Surrogate-model predictions

P63/mmc Hf2S(0001) on Pm-3m NdHg(111) by ML-predicted r2SCAN+rVV10 → work of separation 2.66 J/m²
Na(110) on PbO(001) (litharge structure) by ML-predicted r2SCAN+rVV10 (remark: this method failed a lab check: a work of adhesion's change between two substrates) → work of separation 0.31 J/m²